Estimated by a model fitted to DFT

1. Ga2O3 in C2/m, carbon hopping via vacancies, β-phase, on O's site, paired with a vacancy of O, charge +2: surrogate r2SCAN diffusion barrier 2.32 eV
2. HfO2 in Pca21, Mg-on-Hf substitution paired with the Li_Hf substitutional defect at nearest-neighbour distance: surrogate HSE06 charge-conserving binding energy for Li_Hf(0) + Mg_Hf(-2) → Li_Hf–Mg_Hf(-2) 0.95 eV
3. 4H-SiC in P63mc, nearest-neighbour pair of a single Cr interstitial and Au occupying one Si site: ML-estimated HSE06 complex binding energy, Au_Si(-2) + Cr_i(+1) → Au_Si–Cr_i(-1) 2.61 eV
4. monoclinic ZrO2 in P21/c, Si substituting for Zr with C at an interstitial site as its nearest neighbour: ML-HSE06 (remark: shallow levels aren't counted) transition level above valence band (0/-2) 3.75 eV
5. Al2O3, Mo(i) in the +1 charge state, θ-phase: surrogate r2SCAN migration energy 0.61 eV
6. cubic GaAs, C_As-Cu_i pair: ML-HSE06 association energy for C_As(-1) + Cu_i(+1) → C_As–Cu_i(0) 0.53 eV
7. bixbyite In2O3, boron on the indium site paired with interstitial potassium: estimated HSE06 binding energy when E_F lies at mid-gap 0.54 eV
8. wurtzite GaN in P63mc, Ta on Ga's site next to interstitial Na: ML-predicted HSE06 binding energy (positive if they attract) (between neutral defects) 0.28 eV
9. 2H-AlN, Mg on the Al sublattice adjacent to Te substituting for N: surrogate HSE06 binding energy (positive if they attract) (Fermi level at the conduction band's bottom) 0.55 eV
10. rhombohedral LaAlO3, N replacing an O atom paired with interstitial C: ML-predicted HSE06 binding energy (positive if they attract) (N_O(-1) + C_i(+4) → N_O–C_i(+3)) 2.72 eV